tetragonal NbPd3 (001) contact to orthorhombic Bi2SiO5 (110); ML-r2SCAN+rVV10 with HSE06 band edges (remark: this method failed a lab check); Schottky barrier Φ_n 0.7 eV
413 MAX phase AlTi4N3 (0001) contact to cubic CrN (100); ML-r2SCAN+rVV10 with HSE06 band edges (remark: this method failed a lab check); Schottky barrier Φ_n 0.3 eV